Approximate values from a learned model for real and hypothetical materials:

Task: estimate the ML-DFT-r2SCAN result for the (10-10) surface plane of SbS (space group P63/mmc).
Answer: adsorption energy of H by r2SCAN 0.33 eV

Task: estimate the ML-r²SCAN+rVV10 with HSE06 band edges result for Pb(111)/CeO2(111).
Answer: electron barrier 0.84 eV

Task: estimate the ML-DFT-HSE06 result for Rb4FeGeO6 (space group Pc).
Answer: estimated band gap 2.30 eV

Q: What does ML-r²SCAN+rVV10 give for the (112) surface plane of AgAl3As2Se2 (space group P-4m2)?
A: The ionization energy is 5.65 eV.

Task: estimate the ML-DFT-r2SCAN result for the (31-2) surface of Pd2BiSn2PTe4 (space group Cm).
Answer: surface energy 0.33 J/m²

Task: estimate the ML-r²SCAN+rVV10 result for Mg3CdCu8Ge4Te4Se12 (space group Pm) (at 300 kelvin).
Answer: isotopically pure lattice thermal conductivity 2.24 W/(m K)

Task: estimate the ML-DFT-r2SCAN result for zirconium rhodium platinum germanide (ZrRhPtGe) (space group Pmmm).
Answer: plasma frequency 4.48 eV

Q: What does ML-r²SCANh give for B5Hf2Ta15Nb2O54 (space group P1)?
A: The formation energy is -3.05 eV per atom.

Task: estimate the ML-DFT-HSE06 result for the (201) surface of CaPaCl6 (space group C2/m) (from the bulk band edges).
Answer: ionization energy 6.65 eV

Q: What does ML-r²SCAN+rVV10, quasi-harmonic to first order give for LiTaInGeO4 (space group Cc)?
A: The mean linear thermal expansion at 300 K by r2SCAN is 11.1 10⁻⁶/K.

Task: estimate the ML-r²SCAN+rVV10 with HSE06 band edges result for ZnS(10-10) (P63mc) [4H polytype] on ZnAl2S4(110) (Fd-3m).
Answer: valence offset (film less substrate) 0.54 eV

Task: estimate the ML-r²SCAN and r²SCAN+rVV10 result for strontium calcium zirconium selenide (SrCa7Zr8Se24) (space group Pnma).
Answer: electronic permittivity 8.3

Task: estimate the ML-r²SCAN+rVV10 with HSE06 band edges result for P6422 TaSi2(0001) on P21/c SrBiO3(011) (remark: this method failed a lab check).
Answer: electron barrier 0.02 eV

Q: What does ML-DFT-r2SCAN give for aluminum gallium platinum oxide (Al4Ga6Pt10O35) (space group Cmc21) (temperature: 300)?
A: The mean lattice thermal conductivity with one isotope of each element at 300 K by the Boltzmann equation in r2SCAN is 18.2 W/(m K).

Task: estimate the ML-r²SCAN+rVV10 with HSE06 band edges result for the Pt(111)–monolayer MoTe2 interface (remark: this method failed a lab check).
Answer: electron barrier 0.85 eV

Task: estimate the ML-DFT-r2SCAN result for a neutral O vacancy defect in MgAl2Si6O16 (space group P1) (O-rich).
Answer: formation energy 5.50 eV

Q: What does ML-r²SCAN+rVV10 give for the TiC(100)–monolayer SnS interface?
A: The unrelaxed work of separation is 0.70 J/m².

Task: estimate the ML model of a dielectric-dependent hybrid with spin–orbit coupling result for β-Al0.5In0.5GaO3/β-Ga2O3 on β-Al0.75Ga1.25O3(010) (remark: this method failed a lab check).
Answer: electron barrier from the first layer into the second 0.18 eV

Task: estimate the ML-GW (G₀W₀@r²SCAN) result for Zn2SnSiP4 (space group I-4).
Answer: estimated band gap 2.09 eV

Q: What does ML-r²SCAN+rVV10 give for a-Al0.69Ti0.22La0.09Ox (remark: a learned potential made the glass)?
A: The Young's modulus is 138 GPa.

Q: What does ML-DFT-r2SCAN give for the (101) surface plane of platinum palladium germanide (Pt2PdGe) (space group Pmm2)?
A: The surface energy is 1.41 J/m².

Task: estimate the ML-r²SCAN+rVV10 result for TmAu(110) (Pm-3m) on top of NaBiO3(0001) (R-3) (remark: this method failed a lab check).
Answer: work of separation 5.50 J/m²

Task: estimate the ML-DFT-r2SCAN result for F-doped Ag at 750 K.
Answer: free energy of segregation to grain boundaries -0.59 eV

Task: estimate the ML model of a dielectric-dependent hybrid with spin–orbit coupling result for LaScO3/PbTiO3, coherently strained to (001)-oriented BiLuO3 (remark: this method failed a lab check).
Answer: electron barrier from the first layer into the second -2.79 eV